# ML estimates for materials that may not exist

Cmcm CaSO4 (001)/P6_3/mmc MoS2 (0001) interface by ML-r2SCAN+rVV10 (remark: this method failed a lab check) -> W_sep 0.26 J/m^2
P4_2/mnm FeF2 (001)/I4/mmm Ca4As2O (001) interface by ML-r2SCAN+rVV10 (remark: this method failed a lab check) -> W_sep 1.48 J/m^2
Fm-3m ZrN (100)/F-43m GaSb (100) interface by ML-r2SCAN+rVV10 (remark: this method failed a lab check) -> W_sep 1.39 J/m^2
Pnma GdGaO3 (001)/F-43m ZnSe (110) interface by ML-r2SCAN+rVV10 (remark: this method failed a lab check) -> W_sep 1.17 J/m^2
Cmcm InBr (010)/P-3c1 Mg4Ta2O9 (0001) interface by ML-r2SCAN+rVV10 (remark: this method failed a lab check) -> W_sep 0.64 J/m^2
R-3m HgIn (11-20)/Pmmn Cu3Sn (001) interface by ML-r2SCAN+rVV10 (remark: this method failed a lab check) -> W_sep 1.40 J/m^2
I4/mmm Ca4As2O (001)/P2_13 ZrOS (100) interface by ML-r2SCAN+rVV10 (remark: this method failed a lab check) -> W_sep 1.71 J/m^2
P63mc CdBr2(0001) [4H polytype] on R-3c LaAlO3(10-14) by ML-r2SCAN+rVV10 (remark: this method failed a lab check) -> W_sep 0.29 J/m^2
C2/m TaAs2 (20-1)/P-4m2 AlGaAs2 (100) [zincblende (110)] interface by ML-r2SCAN+rVV10 (remark: this method failed a lab check) -> W_sep 1.12 J/m^2
P63/m PrBr3(10-10) on P-3m1 Ti2O(0001) by ML-r2SCAN+rVV10 (remark: this method failed a lab check) -> W_sep 1.32 J/m^2
Cmcm CaSO4 (010)/I4/mmm WSi2 (001) interface by ML-r2SCAN+rVV10 (remark: this method failed a lab check) -> W_sep 0.44 J/m^2
Fm-3m Rh (110)/I-42d CuAlS2 (101) interface by ML-r2SCAN+rVV10 (remark: this method failed a lab check) -> W_sep 2.12 J/m^2